Predictions of a model fitted to DFT (not simulated directly)

The N_O defect in tetragonal Ca4Sb2O (space group I4/mmm) (growth conditions most conducive to defect formation) was studied in ML-r2SCAN+rVV10 with HSE06 band edges (remark: further charges may be stable), where its formation energy (charge -1, Fermi level at VBM) equals 0.53 eV.